Surrogate-model predictions

Im-3m Ta(110) on P21/m ZrTe3(10-1) was studied in ML-estimated r2SCAN+rVV10, where its work of separation equals 2.44 J/m². the CeO2(110) (Fm-3m)/ThNiSn(110) (F-43m) interface was studied in ML-estimated r2SCAN+rVV10, where its work of separation equals 1.79 J/m². the InTe(110) (Fm-3m)/NaBr(100) (Fm-3m) interface was studied in ML-estimated r2SCAN+rVV10 (remark: this method failed a lab check: work of separation), where its work of separation equals 0.3 J/m². the NdPt2(111) (Fd-3m)/YPt2(111) (Fd-3m) interface was studied in ML-estimated r2SCAN+rVV10, where its work of separation equals 4.19 J/m². Within ML-estimated r2SCAN+rVV10, the GeSe(100) (Pnma)/CdSe(10-10) (P63mc) interface is found to have a work of separation of 0.35 J/m². Within ML-estimated r2SCAN+rVV10, the BaNbO3(110) (Pm-3m)/CaSnO3(010) (Pnma) interface (remark: this method failed a lab check: work of separation) is found to have a work of separation of 1.99 J/m². Within ML-estimated r2SCAN+rVV10, the Y2BiO2(001) (I4/mmm)/Tb2O2Te(101) (I4/mmm) interface (remark: this method failed a lab check: work of separation) is found to have a work of separation of 1.54 J/m². Within ML-estimated r2SCAN+rVV10, the RbMnF3(100) (Pm-3m)/CaHCl(001) (P4/nmm) interface is found to have a work of separation of 0.41 J/m². Within ML-estimated r2SCAN+rVV10, the Nb3B4(001) (Immm)/Lu2Si2O7(010) (C2/m) interface (remark: this method failed a lab check: work of separation) is found to have a work of separation of 1.83 J/m². the IrGe4(10-10) (P3121)/Ti2AlN(0001) (P63/mmc) interface was studied in ML-estimated r2SCAN+rVV10, where its work of separation equals 3.99 J/m². the CaSnO3(10-14) (R-3)/KLaO2(10-14) (R-3m) interface was studied in ML-estimated r2SCAN+rVV10, where its work of separation equals 0.82 J/m². Within ML-estimated r2SCAN+rVV10, the LaS(100) (Fm-3m)/LaMg(110) (Pm-3m) interface is found to have a work of separation of 0.97 J/m².